Learned estimates of DFT results for real and hypothetical materials.

According to ML-r2SCAN+rVV10 with HSE06 band edges, cubic AlSb(110) covered by trigonal SiTe2(10-10) (remark: this method failed a lab check) has an Ec − EF at the interface of 1.0 eV.

At the ML-r2SCAN meta-GGA level, SrVZn2Pd5 in P4/nmm shows a formation energy of -0.5 eV atom⁻¹.

At the ML-r2SCAN+rVV10 with HSE06 band edges level, Ce(111) on LaScO3(010) (orthorhombic perovskite structure) shows an Ec − EF at the interface of 1.8 eV.

At the ML-HSE06 + SOC level, In0.0625Ga0.9375Sb/In0.5625Ga0.4375As on InP(001) (remark: this method failed a lab check) shows a CBM of In0.5625Ga0.4375As relative to In0.0625Ga0.9375Sb of -0.8 eV.